crystal & theory & remark & ideal work of separation (W_sep) [J/m2] \\
\hline
interface between Ga (010) and BN (0001) (layered boron nitride structure) & ML-r2SCAN+rVV10 & this method failed a lab check & 0.28 \\
interface between Cd (0001) and Ga-terminated Ti2GaC (0001) (211 MAX type) & ML-r2SCAN+rVV10 & this method failed a lab check & 1.42 \\
interface between Cu (001) and Y2Si2O7 (110) (thortveitite type) & ML-r2SCAN+rVV10 & this method failed a lab check & 0.96 \\
interface between Cr (110) and HfSi2 (111) (C49 type) & ML-r2SCAN+rVV10 & this method failed a lab check & 3.61 \\
interface between Ir (111) and Sr2TiO4 (001) (K2NiF4 type) & ML-r2SCAN+rVV10 & this method failed a lab check & 1.04 \\
AgMg(110) on Li3PO4(010) (lithiophosphate structure) & ML-r2SCAN+rVV10 & this method failed a lab check & 0.49 \\
interface between In (101) and YSi (010) (CrB type) & ML-r2SCAN+rVV10 & this method failed a lab check & 1.60 \\
Ir(001) on Al2SiO5(001) (andalusite structure) & ML-r2SCAN+rVV10 & this method failed a lab check & 1.18 \\
interface between Ga (010) and Si3N4 (10−10) (β-silicon nitride structure) & ML-r2SCAN+rVV10 & this method failed a lab check & 1.98 \\
interface between Fe (110) and OsB2 (210) (ruthenium diboride type) & ML-r2SCAN+rVV10 & this method failed a lab check & 4.12 \\
interface between Rh (001) and Ta-terminated Ta2N (0001) (ε-Fe2N type) & ML-r2SCAN+rVV10 & this method failed a lab check & 6.59 \\
interface between K (110) and Al-terminated Ti3AlC2 (0001) (312 MAX type) & ML-r2SCAN+rVV10 & this method failed a lab check & 0.80 \\
Li(110) on MoB(112) (α-MoB structure) & ML-r2SCAN+rVV10 & this method failed a lab check & 2.38 \\
Al(001) on MoC(10−10) (tungsten carbide structure) & ML-r2SCAN+rVV10 & this method failed a lab check & 3.70 \\
Sn(100) on BiOCl(001) (matlockite structure) & ML-r2SCAN+rVV10 & this method failed a lab check & 0.30 \\
Nb(110) on Ga2O3(11−20) (corundum structure) & ML-r2SCAN+rVV10 & this method failed a lab check & 3.14 \\